Estimated by a model fitted to DFT

Crystal	Functional	Remark	Result
P63/mmc AlTi4N3(0001) on P42/ncm AuI(001)	surrogate r²SCAN+rVV10	this method failed a lab check: work of separation	interface separation energy 2.1 J/m2
Mo(110) on LaGaO3(120) (orthorhombic perovskite type)	surrogate r²SCAN+rVV10	this method failed a lab check: a work of adhesion's change between two substrates	work of interfacial separation per unit area 1.92 J/m2